MgAs in Pm-3m; ML-r2SCAN, quasi-harmonic to first order; r2SCAN-calculated average linear thermal expansivity at T = 300 K 21.4 10⁻⁶/K
Al0.4375Ga0.5625As/Zn0.6875Mg0.3125S0.5625Se0.4375 on ZnSe(110); ML-HSE06+SOC (remark: this method failed a lab check); CBO (Zn0.6875Mg0.3125S0.5625Se0.4375 relative to Al0.4375Ga0.5625As) -0.31 eV
amorphous As16Se57Te27; ML-r2SCAN+rVV10 (remark: a learned potential made the glass); formation energy relative to the pure elements 0.06 eV per atom
WN/Ge(111) interface; ML-r2SCAN with HSE06 band edges (remark: this method failed a lab check); φ_Bn 0.46 eV
Sn4CoLi in I4/mcm, one tin and one lithium atom with their lattice sites swapped, charge: 0; ML-r2SCAN; formation energy of a pair of neighbouring anti-site defects 1.40 eV
Na2Se(111) [Fm-3m]/AgAlO2(11-20) [P6_3/mmc] heterojunction; ML-r2SCAN+rVV10 with HSE06 band edges; VBO (Na2Se relative to AgAlO2) 0.50 eV
Mg(10-11) [P6_3/mmc]/CdUO4(010) [Cmmm]; ML-r2SCAN+rVV10 with HSE06 band edges (remark: this method failed a lab check); φ_Bn 0.61 eV
Ru5Ni4B in P4/mmm; ML-r2SCAN; Drude plasma frequency 4.81 eV
non-crystalline B31.4Al14.1O27.3N27.3; ML-r2SCAN (remark: a learned potential made the glass); DC dielectric constant 6.19
AlAsP (P content 75%)/InGaAs (In content 12.5%) heterojunction, pseudomorphic on GaAs(001); ML-HSE06+SOC (remark: this method failed a lab check); VBO (AlAs0.25P0.75 relative to In0.125Ga0.875As) -0.87 eV
YSi on InAlP2(001); ML-r2SCAN; interface energy -0.57 J/m²
RuAl(110) [Pm-3m]/Ge(100) [Fd-3m]; ML-r2SCAN+rVV10 with HSE06 band edges (remark: this method failed a lab check); φ_Bn 0.61 eV